Machine-learning estimates, not calculations

{"compound": "ordered Hf₀.₅Zr₀.₅O₂", "space_group": "No. 7", "system": "Re_Zr-Hᵢ pair, an ordered alloy", "method": "ML-estimated HSE06", "E_bind (Re_Zr²⁺ + Hᵢ⁺ → (Re_Zr–Hᵢ)³⁺, positive = bound) [eV]": -0.18}
{"compound": "rock-salt ZrN", "system": "diffusion of the Ba_N-V_N complex", "method": "estimated r2SCAN", "migration barrier [eV]": 3.5}
{"compound": "rhombohedral AlLaO₃", "space_group": "No. 167", "system": "In substituting for La adjacent to the vanadium interstitial", "method": "ML-estimated HSE06", "E_bind (In_La⁰ + vanadiumᵢ³⁺ → (In_La–vanadiumᵢ)³⁺, positive = bound) [eV]": 0.72}
{"compound": "zinc-blende GaP", "space_group": "No. 216", "system": "Crᵢ-Feᵢ pair", "method": "surrogate HSE06", "E_bind (Crᵢ⁺ + Feᵢ⁺ → (Crᵢ–Feᵢ)²⁺, positive = bound) [eV]": 0.12}
{"compound": "diamond cubic Si", "system": "O_Si-S_Si pair", "method": "ML-estimated HSE06", "E_bind (O_Si⁰ + S_Si⁺ → (O_Si–S_Si)⁺, positive = bound) [eV]": 2.71}
{"compound": "zircon-type ZrSiO₄", "system": "As_O-Nb_Zr pair", "method": "ML-predicted HSE06", "E_bind (Fermi level in the middle of the gap, positive = bound) [eV]": 1.17}
{"compound": "monoclinic ZrO₂", "system": "Ti hopping between interstitial positions, charge state +3", "method": "ML-r2SCAN", "migration barrier [eV]": 2.43}
{"compound": "α-Al₂O₃", "space_group": "No. 167", "system": "Be_Al-N_O pair", "method": "ML-HSE06", "E_bind (Be_Al⁺ + N_O³⁺ → (Be_Al–N_O)⁴⁺, positive = bound) [eV]": 2.56}